Surrogate-model predictions

When the cubic Na(100)/orthorhombic ScGe(001) interface is calculated with surrogate r2SCAN+rVV10, the work of interfacial separation is 0.79 J/m2.
We ran surrogate r2SCAN+rVV10 on CoAl(110) on YB2(10−11) (aluminium diboride structure) (remark: this method has passed no lab check, and failed one on pairs that react) and found that its work of separation (WoS) is 3.03 J/m2.
When Fm-3m Al(110) on Fd-3m Si(100) is calculated with surrogate r2SCAN+rVV10 (remark: this method failed a lab check: work of separation), the work of interfacial separation is 1.92 J/m2.
When Pbam Bi2Al4O9(001) on I-42m Cu2CdSnS4(001) is calculated with surrogate r2SCAN+rVV10, the work of interfacial separation is 0.39 J/m2.
We ran surrogate r2SCAN+rVV10 on the cubic ZnGa2O4(100)/cubic NiO(100) interface and found that its work of interfacial separation is 1.39 J/m2.
We ran surrogate r2SCAN+rVV10 on the tetragonal WSi2(101)/hexagonal NbAu2(10-11) interface and found that its work of interfacial separation is 3.39 J/m2.
We ran surrogate r2SCAN+rVV10 on the hexagonal Ti3Al(0001)/cubic NbIr3(111) interface and found that its work of interfacial separation is 5.8 J/m2.
When the trigonal MgBr2(0001)/rhombohedral MoS2(0001) interface is calculated with surrogate r2SCAN+rVV10, the work of interfacial separation is 0.25 J/m2.
When the cubic NdTe(100)/orthorhombic AlGaN2(010) [wurtzite (10-10)] interface is calculated with surrogate r2SCAN+rVV10 (remark: this method failed a lab check: work of separation), the work of interfacial separation is 1.38 J/m2.
When the orthorhombic BaSi2O5(100)/tetragonal CdAs2(100) interface is calculated with surrogate r2SCAN+rVV10, the work of interfacial separation is 0.88 J/m2.
We ran surrogate r2SCAN+rVV10 on the cubic VIr3(111)/orthorhombic KO(111) interface (remark: this method failed a lab check: work of separation) and found that its work of interfacial separation is 0.66 J/m2.
When the cubic Na(100)/hexagonal Zr(10-11) interface is calculated with surrogate r2SCAN+rVV10, the work of interfacial separation is 1.11 J/m2.
We ran surrogate r2SCAN+rVV10 on the cubic Rh(100)/monoclinic Sr2Ru3O10(100) interface and found that its work of interfacial separation is 1.97 J/m2.
When the trigonal Sb2Te(0001)/orthorhombic YGe3(010) interface is calculated with surrogate r2SCAN+rVV10, the work of interfacial separation is 1.46 J/m2.
When the cubic Pd(110)/orthorhombic LaYO3(001) interface is calculated with surrogate r2SCAN+rVV10 (remark: this method failed a lab check: work of separation), the work of interfacial separation is 1.69 J/m2.
We ran surrogate r2SCAN+rVV10 on the tetragonal Pt2Si(101)/rhombohedral NaHoS2(0001) interface (remark: this method failed a lab check: work of separation) and found that its work of interfacial separation is 0.91 J/m2.
When the cubic NdHg(110)/trigonal CaCd2P2(0001) interface is calculated with surrogate r2SCAN+rVV10 (remark: this method failed a lab check: work of separation), the work of interfacial separation is 1.34 J/m2.
When Fm-3m LaMg3(100) on Pm-3n Mo3Ge(100) is calculated with surrogate r2SCAN+rVV10, the work of interfacial separation is 2.72 J/m2.
We ran surrogate r2SCAN+rVV10 on the cubic TbZn(110)/monoclinic LiTa3O8(110) interface (remark: this method failed a lab check: work of separation) and found that its work of interfacial separation is 2.01 J/m2.
We ran surrogate r2SCAN+rVV10 on the cubic NdZn(111)/tetragonal AuI(001) interface (remark: this method failed a lab check: work of separation) and found that its work of interfacial separation is 1.78 J/m2.
We ran surrogate r2SCAN+rVV10 on Pm-3m Ti3InN(100) on P42/mnm ZnF2(100) (remark: this method failed a lab check: work of separation) and found that its work of interfacial separation is 1.71 J/m2.
When the orthorhombic V6Si5(110)/cubic Cu(110) interface is calculated with surrogate r2SCAN+rVV10, the work of interfacial separation is 3.22 J/m2.
We ran surrogate r2SCAN+rVV10 on R-3m YOF(0001) on P-3m1 MgBe2N2(0001) and found that its work of interfacial separation is 0.49 J/m2.
When the trigonal InSiTe3(0001)/cubic Na2Se(111) interface is calculated with surrogate r2SCAN+rVV10, the work of interfacial separation is 0.3 J/m2.